Provenance: each value below was estimated by a machine-learned model emulating the named method, and none was calculated or measured. Some random noise has been added.

If you need the incremental binding energy (separate cluster and interstitial minus the combined complex, all neutral) for the Mn_i defect attached to a vacant site bordered by four C in substitutional positions in Ge, surrogate HSE06 gives 3.58 eV.
Here the binding energy (separated minus paired, all defects neutral) for the nearest-neighbour pair of Na on a host lattice site and an interstitial Nb atom in germanium is given by surrogate HSE06 as 2.9 eV.
In this work, the binding energy of the added interstitial for the vacancy-dopant cluster C3V in Si with an extra Ni atom between lattice sites attached (remark: all defects neutral) at the surrogate HSE06 level is about 1.9 eV.
The short answer is that the surrogate HSE06 binding energy (separated minus paired, all defects neutral) for a defect pair in Si with Mo on a host lattice site next to one O atom in an interstitial position is 0.6 eV.
